Estimates for ideal, clean interfaces

crystal  method  interfacial work of separation [J m⁻²]
Tm(0001)/InTe(100) interface  surrogate r²SCAN+rVV10  2.3